Surrogate-model predictions (not calculations):

Task: estimate the ML-HSE06 result for zinc pyrophosphate [C2/m, #12].
Answer: high-frequency relative permittivity 2.93

Q: What does ML-HSE06 give for Ba3Ir2O9 (barium iridium oxide) [P63/mmc, #194]?
A: The high-frequency relative permittivity is 4.92.

Task: estimate the ML-HSE06 result for LaBa2SbO6 [Pm, #6].
Answer: high-frequency relative permittivity 3.78

Q: What does ML-HSE06 give for LuSiBO5 [P21/c, #14]?
A: The high-frequency relative permittivity is 3.08.

Task: estimate the ML-r2SCAN result for Cu2ZnSnS4 [I-4].
Answer: electronic contribution to the dielectric constant from r2SCAN 9.5

Task: estimate the ML-HSE06, on the structure from r2SCAN+U result for Na2FeAlSi4O12 [C2].
Answer: high-frequency relative permittivity 2.84

Task: estimate the ML-r2SCANh result for CaHf2Zr4N12 (calcium hafnium zirconium nitride) [Pbcn, #60].
Answer: high-frequency relative permittivity 7.06

Task: estimate the ML-r2SCAN+U result for La5V2O12 (lanthanum vanadium oxide) [P21, #4].
Answer: high-frequency relative permittivity 4.65

Q: What does ML-HSE06 give for As2VO3(PO4) [Cm]?
A: The high-frequency relative permittivity is 3.40.

Q: What does ML-HSE06 give for ScSnSe3 (scandium tin selenide) [R-3, #148]?
A: The high-frequency relative permittivity is 8.9.

Task: estimate the ML-r2SCAN+U and HSE06 result for orthorhombic perovskite neodymium scandate.
Answer: high-frequency relative permittivity 4.24

Q: What does ML-r2SCAN give for Ba4InNbO8 (barium indium niobium oxide) [Pnnm, #58]?
A: The high-frequency relative permittivity is 4.19.

Task: estimate the ML-HSE06 result for Bi2V2Al3As3O24 [P1, #1].
Answer: high-frequency relative permittivity 3.36

Q: What does ML-HSE06 give for AcScMoO6 [I-4]?
A: The high-frequency relative permittivity is 3.99.

Q: What does ML-HSE06 give for LiVMoO6 [P21/m]?
A: The high-frequency relative permittivity is 4.27.

Q: What does ML-r2SCAN and r2SCAN+rVV10 give for Ga4Se3S [P21/m, #11]?
A: The high-frequency relative permittivity is 6.65.